Estimated by a model fitted to DFT

- film of orthorhombic ZrGe2(001) on tetragonal TiAl3(001): estimated r2SCAN+rVV10 work of separation 2.96 J/m²
- film of cubic HfRu(111) on hexagonal VB2(10-12): estimated r2SCAN+rVV10 work of separation 4.45 J/m²
- film of tetragonal BaZrN2(001) on monoclinic SrBi2O4(100): estimated r2SCAN+rVV10 work of separation 0.39 J/m²
- Au(001)/quartz-type SiO2(0001) interface: estimated r2SCAN+rVV10 (remark: this method failed a lab check: a work of adhesion's change between two substrates) work of separation 0.35 J/m²
- Al(111)/Ta-terminated tungsten carbide-type TaN(10−12) interface: estimated r2SCAN+rVV10 (remark: this method has passed no lab check, and failed one on pairs that react) work of separation 3.34 J/m²
- CoAl(110)/baddeleyite-type ZrO2(111) interface: estimated r2SCAN+rVV10 (remark: this method failed a lab check: a work of adhesion's change between two substrates) work of separation 1.28 J/m²
- film of tetragonal CuAu(110) on rhombohedral NiCl2(0001): estimated r2SCAN+rVV10 (remark: this method failed a lab check: work of separation) work of separation 0.36 J/m²
- Ti(0001)/LiAlO2(100) interface: estimated r2SCAN+rVV10 (remark: this method failed a lab check: a work of adhesion's change between two substrates) work of separation 1.28 J/m²
- film of cubic BaSnO3(100) on rhombohedral RbLuSe2(0001): estimated r2SCAN+rVV10 work of separation 0.77 J/m²
- Al(111)/Cu2O(111) interface: estimated r2SCAN+rVV10 (remark: this method failed a lab check: a work of adhesion's change between two substrates) work of separation 2.04 J/m²
- CoAl(110)/ThO2(111) interface: estimated r2SCAN+rVV10 (remark: this method failed a lab check: a work of adhesion's change between two substrates) work of separation 1.1 J/m²
- P63/mmc V2AlC(0001) on P-3m1 Li2CeP2(0001): estimated r2SCAN+rVV10 (remark: this method failed a lab check: work of separation) work of separation 2.44 J/m²
- film of tetragonal Ta2Ni(110) on bcc Li(100): estimated r2SCAN+rVV10 work of separation 2.45 J/m²
- film of trigonal Ag2F(01-11) on fcc Au(110): estimated r2SCAN+rVV10 work of separation 1.66 J/m²
- film of rhombohedral Bi3Se4(0001) on hexagonal WB2(0001): estimated r2SCAN+rVV10 work of separation 3.22 J/m²
- film of orthorhombic Y4C5(110) on tetragonal TlInTe2(110): estimated r2SCAN+rVV10 (remark: this method failed a lab check: work of separation) work of separation 1.48 J/m²
- film of hexagonal YB2(11-20) on orthorhombic TlI(001): estimated r2SCAN+rVV10 (remark: this method failed a lab check: work of separation) work of separation 0.96 J/m²
- film of monoclinic Ir4Si5(001) on hexagonal Zn(0001): estimated r2SCAN+rVV10 work of separation 2.26 J/m²
- I4/mcm Mo2B(001) on I4/mcm W2B(101): estimated r2SCAN+rVV10 work of separation 6.08 J/m²
- P4/mmm FePt(101) on R-3m Ca2Pt3O8(0001): estimated r2SCAN+rVV10 (remark: this method failed a lab check: work of separation) work of separation 0.63 J/m²
- Au(111)/Al2SiO5(001) interface: estimated r2SCAN+rVV10 (remark: this method failed a lab check: a work of adhesion's change between two substrates) work of separation 0.65 J/m²
- film of cubic Ir(111) on cubic Yb(100): estimated r2SCAN+rVV10 work of separation 3.4 J/m²
- film of cubic Ir(100) on tetragonal Cu2CdSiTe4(103): estimated r2SCAN+rVV10 (remark: this method failed a lab check: work of separation) work of separation 3.17 J/m²
- film of orthorhombic BaSi2O5(100) on rhombohedral Sr2NI(10-14): estimated r2SCAN+rVV10 work of separation 0.7 J/m²
- Tl(0001)/HfSiO4(100) interface: estimated r2SCAN+rVV10 (remark: this method failed a lab check: a work of adhesion's change between two substrates) work of separation 0.49 J/m²
- Mg(0001)/SrMoO4(001) interface: estimated r2SCAN+rVV10 (remark: this method failed a lab check: a work of adhesion's change between two substrates) work of separation 0.54 J/m²
- film of rhombohedral NiCl2(0001) on orthorhombic CaSO4(001): estimated r2SCAN+rVV10 work of separation 0.24 J/m²
- I4/mmm La2BiO2(103) on I4/mcm TiSb2(101): estimated r2SCAN+rVV10 work of separation 1.13 J/m²
- film of cubic BaNbO3(100) on L12 HfIr3(110): estimated r2SCAN+rVV10 work of separation 3.24 J/m²
- P42/mnm RuO2(100) on Fm-3m Xe(100): estimated r2SCAN+rVV10 (remark: this method failed a lab check: work of separation) work of separation 0.21 J/m²
- film of tetragonal TiSb2(110) on cubic AgBr(100): estimated r2SCAN+rVV10 (remark: this method failed a lab check: work of separation) work of separation 1.14 J/m²
- Sr(111) on Li-ended LiAlO2(101) (γ-LiAlO2 structure): estimated r2SCAN+rVV10 (remark: this method failed a lab check: a work of adhesion's change between two substrates) work of separation 0.57 J/m²